Estimated by a model fitted to DFT

ScNi$_2$(110)/Ca$_3$PN(110) interface
functional: ML-r²SCAN+rVV10
remark: this method failed a lab check: work of separation
ideal work of separation: 2.36 J/m2

FeRh(100)/Zr$_2$Si(211) interface
functional: ML-r²SCAN+rVV10
ideal work of separation: 3.71 J/m2

Al(100)/PdTe(0001) interface
functional: ML-r²SCAN+rVV10
ideal work of separation: 2.99 J/m2

I4/mmm Na2HgO2(001) on P63/mmc BN(0001)
functional: ML-r²SCAN+rVV10
ideal work of separation: 0.31 J/m2

ZrC(100)/Li$_2$S(111) interface
functional: ML-r²SCAN+rVV10
remark: this method failed a lab check: work of separation
ideal work of separation: 0.85 J/m2

P6/mmm SrPd5(10-10) on Fm-3m NaCl(100)
functional: ML-r²SCAN+rVV10
remark: this method failed a lab check: work of separation
ideal work of separation: 0.47 J/m2

Ta$_2$N(0001)/ThSe$_2$(001) interface
functional: ML-r²SCAN+rVV10
remark: this method failed a lab check: work of separation
ideal work of separation: 2.57 J/m2

Pnma Ru2Si(100) on Fm-3m Pb(111)
functional: ML-r²SCAN+rVV10
ideal work of separation: 2.68 J/m2